Crystal, Method, Remark, Work of separation [J/m²]
La₂O₃(0001) (P3̄m1) with a NaInSe₂(101̄1) (R3̄m) overlayer, ML-r2SCAN+rVV10, this method failed a lab check, 0.54
Ag₂MoO₄(111) (Fd3̄m) with a V₂AlC(0001) (P6₃/mmc) overlayer, ML-r2SCAN+rVV10, this method failed a lab check, 3.51
ZrSe₃(001) (P2₁/m) with a CoAl(100) (Pm3̄m) overlayer, ML-r2SCAN+rVV10, this method failed a lab check, 2.79
Fm-3m Ar(111) on Pnma Sb2S3(100), ML-r2SCAN+rVV10, this method failed a lab check, 0.12
"Pnma MoO3(100) on Fm-3m PbTe(111), fit 2", ML-r2SCAN+rVV10, this method failed a lab check, 0.34
Li₂S(111) (Fm3̄m) with a CrGeTe₃(0001) (R3̄) overlayer, ML-r2SCAN+rVV10, this method failed a lab check, 0.26
P42/mnm FeGa3(111) on Pnnm FeAs2(001), ML-r2SCAN+rVV10, this method failed a lab check, 2.63
"Cu(100) (Fm3̄m) with a NiTe₂(0001) (P3̄m1) overlayer, lattice match 4", ML-r2SCAN+rVV10, this method failed a lab check, 1.66
ScS(100) (Fm3̄m) with a Pt(111) (Fm3̄m) overlayer, ML-r2SCAN+rVV10, this method failed a lab check, 3.13
SiC(110) (F4̄3m) with an Ag(100) (Fm3̄m) overlayer, ML-r2SCAN+rVV10, this method failed a lab check, 1.86
ZrRh₃(111) (Pm3̄m) with a ZrPtGe(001) (Pnma) overlayer, ML-r2SCAN+rVV10, this method failed a lab check, 4.20
I4mm BaSrTi2O6(110) [perovskite (100)] on P63/mmc TlInS2(0001), ML-r2SCAN+rVV10, this method failed a lab check, 0.41
Fm-3m ZrN(100) on P4/mmm SrNb4O6(001), ML-r2SCAN+rVV10, this method failed a lab check, 1.71
"P-3m1 Ge2As2Te5(0001) on Imm2 SrSi6N8(100), fit 3", ML-r2SCAN+rVV10, this method failed a lab check, 0.50
P21/m ZrS3(001) on P4/mmm Ba2Nb5O9(001), ML-r2SCAN+rVV10, this method failed a lab check, 1.15
Dy(0001) (P6₃/mmc) with a BaSe₃(001) (P4̄2₁m) overlayer, ML-r2SCAN+rVV10, this method failed a lab check, 3.54